Within ML-r2SCAN meta-GGA, Fe0.42Co0.2Ta0.2Mo0.18 glass (remark: a learned potential made the glass) is found to have a mass density ρm of 10.93 g/cm^3.
CaSnO3/Sr0.5Pb0.5Hf0.75Sn0.25O3 on EuScO3(001) was studied in an ML model of a dielectric-dependent hybrid with spin–orbit coupling (remark: this method failed a lab check), where its valence band offset of CaSnO3 with respect to Sr0.5Pb0.5Hf0.75Sn0.25O3 equals -1.46 eV.
A Br-on-O substitution in ZnSnO3 (zinc metastannate) (space group R-3) was studied in ML-HSE06 hybrid DFT (remark: further charges may be stable), where its (+/0) CTL above the VBM equals 3.35 eV.
amorphous Si57B31Ba12 oxynitride with 58% N was studied in ML-r²SCAN+rVV10 (remark: a learned potential made the glass), where its E-modulus equals 102 GPa.
Within ML-r2SCAN meta-GGA, amorphous Si0.71Al0.29O1.86 (remark: a learned potential made the glass) is found to have a static relative permittivity of 4.57.
Within ML-r²SCAN+rVV10, MgZnNiPtS4 (space group P1) (300 K) is found to have an isotopically pure lattice thermal conductivity of 7.0 W/(m·K).
Within ML-r²SCAN+rVV10, Sr0.6Ni0.13Mo0.08B0.19 glass (ρ = 2.537 g/cm³) (remark: a learned potential made the glass) is found to have an E-modulus of 36.0 GPa.
amorphous silicon scandium aluminum magnesium oxynitride (Sc/(Si+Sc+Al+Mg) = 0.13, Al/(Si+Sc+Al+Mg) = 0.04, Mg/(Si+Sc+Al+Mg) = 0.04, N/(N+O) = 0.23) was studied in an ML model of a learned potential, where its ρ_mass equals 2.64 g/cm^3.
InNbO4(010) (P2/c) on ZnPtF6(01-12) (R-3) was studied in ML-r²SCAN+rVV10 (remark: this method failed a lab check), where its W_sep equals 0.67 J/m2.
SrCa(O2)2 (space group C2) was studied in ML-r2SCAN meta-GGA, where its hole effective mass equals 2.73 m_0.
Within ML-r2SCAN meta-GGA, HfZr3Cu4ReIr7 (space group P-1) is found to have a bulk resistivity at room temperature of 34.7 μΩ-cm.
BaLi2CaGa2Sb4 (space group I-4m2) was studied in ML-r²SCAN+rVV10, where its estimated band-gap energy equals 0.00 eV.
Within ML-r²SCAN+rVV10, a Pd(001)/HfO2(001) (tetragonal zirconia structure) stack (remark: this method failed a lab check) is found to have a W_sep of 1.31 J/m2.
Within ML-r2SCAN meta-GGA, BaCaLa2N2O2 (space group P21/c) is found to have a hole effective mass of 1.39 m_0.
Within ML-r2SCAN meta-GGA, the (100) Hf4Zr4Co2Cu surface (space group P4/mmm) is found to have a WF of 3.60 eV.
Ca5SrAu4 (space group C2/m) was studied in ML-r2SCAN meta-GGA, where its bare plasma frequency ωpl equals 3.20 eV.